All results below come from a machine-learned surrogate that estimates what the named method would give; none is a calculation or measurement. Some random noise has been added.

The table lists the ML-HSE06 complex binding energy (sum of the two neutral formation energies minus that of the neutral pair) for the Ta interstitial and the Pd-on-Si substitution side by side in 3C-SiC as 3.97 eV.
We report the ML-HSE06 defect-pair binding energy for an empty S lattice site in the first coordination shell of a single Li atom replacing Mo in monolayer MoS2 (remark: all defects neutral) as 2.9 eV.
Note that the ML-r2SCAN segregation energy (final minus initial energy as the dopant leaves the semiconductor interior for the best interface site) for the Zr interstitial at the interface of amorphous ScTaO4 on SiGe(001) (remark: an idealized interface; a learned potential made the glass) is -5.31 eV.
Turning to the dopant-decorated vacancy Sn3CV in Ge (remark: all defects neutral), the ML-HSE06 total vacancy-dopant binding energy amounts to 1.85 eV.
